# Predictions of a model fitted to DFT for possibly hypothetical materials (not calculations)

At the ML-r2SCAN shifted to the HSE06 gap level, YSiPS (R3m) shows a refractive index at 589 nm of 3.63. At the ML-r2SCAN shifted to the HSE06 gap level, RbKNaTlF6 (P21/c) shows a refractive index at 589 nm of 1.47. According to ML-r2SCAN shifted to the HSE06 gap+SOC, Pb3Se6O6N8 (P-3) has a refractive index at 589 nm of 2.50. At the ML-r2SCAN+rVV10 shifted to the HSE06 gap level, KIn2NpCl6 (Pmmm) shows a refractive index at 589 nm of 1.88. At the ML-r2SCAN shifted to the HSE06 gap level, CsRbGaCl5 (P-3m1) shows a refractive index at 589 nm of 1.65. At the ML-r2SCAN shifted to the HSE06 gap level, SrGeWO6 (P-6c2) shows a refractive index at 589 nm of 2.01. At the ML-r2SCAN shifted to the HSE06 gap level, K2BeGeO4 (Pca21) shows a refractive index at 589 nm of 1.66. According to ML-r2SCAN+rVV10 shifted to the HSE06 gap, Li5LaFe5H5O9 (P-1) has a refractive index at 589 nm of 2.10. At the ML-r2SCAN shifted to the HSE06 gap level, KTl(SH)2 (I4/m) shows a refractive index at 589 nm of 2.30. According to ML-r2SCAN+rVV10 shifted to the HSE06 gap, K3Re2OAs10 (I4/mmm) has a refractive index at 589 nm of 3.76. According to ML-r2SCAN+rVV10 shifted to the HSE06 gap, Rb2CuBr5 (I4mm) has a refractive index at 589 nm of 1.142. At the ML-r2SCAN shifted to the HSE06 gap level, RbCuC2 (P42/mmc) shows a refractive index at 589 nm of 1.97.